# Neural-network predictions for real and hypothetical materials

formula  space group  method  remark  result
film of crystalline TaNi on a-Al₂O₃, with 7 O/nm² at the interface  -  ML-DFT (r2SCAN)  a learned potential made the glass; this method failed a lab check  effective work function 4.4 eV
monoclinic Au₂SbAsSe₂  P2₁/c, monoclinic  ML-DFT (r2SCAN)  -  shear modulus 12 GPa
Cu3Au(111) on BaO-ended BaZrO3(001) (cubic perovskite structure)  -  ML-r2SCAN+rVV10 with HSE06 band edges  -  electron barrier 2.1 eV
monoclinic LiAc₂ScMo₂O₈  P2₁/c, monoclinic  ML-r2SCAN+U  -  mean electron effective mass 1.8 m_e
film of In₃Ir on a-Al₂O₃  -  ML-DFT (r2SCAN)  a learned potential made the glass  unrelaxed work of separation 0.5 J/m²
GaAs₁₋ₓSbₓ (x = 0.5)/InₓAl₁₋ₓAs (x = 0.4375) heterojunction, coherently strained to (001)-oriented InP  -  ML-HSE06+SOC  this method failed a lab check  hole barrier from the first layer into the second 0.7 eV
Ta4V4SnMo6As  P3m1  ML-r2SCAN, quasi-harmonic to first order  -  mean linear thermal expansion at 300 K by r2SCAN 6 10⁻⁶/K
trigonal CaCd₂P₂(10-11) deposited on rhombohedral Sb₂Te₃(0001), coincidence cell 2  -  ML-r2SCAN+rVV10 with HSE06 band edges  -  valence offset (film less substrate) 0.4 eV
In0.25Al0.75As/GaAs0.6875Sb0.3125 on InP(001)  -  ML-HSE06+SOC  this method failed a lab check  electron barrier from the first layer into the second -0.5 eV
cubic Yb(100) on a cubic Y₂Ti₂O₇(100) substrate  -  ML-r2SCAN+rVV10  this method failed a lab check  work of separation 2.1 J/m²
Ga₂AsP(001) with an IrSn₂ overlayer  -  ML-r2SCAN with HSE06 band edges  this method failed a lab check  electron barrier 1.2 eV
Mn2CoSnC  P4/mmm  ML-DFT (r2SCAN)  -  bulk modulus 123 GPa